Surrogate-model predictions

Calculations on cubic CdSe(110) with a Ba2Nb5O9(001) overlayer with ML-predicted r2SCAN+rVV10 (remark: this method failed a lab check: work of separation) yield a W_sep of 0.78 J m-2.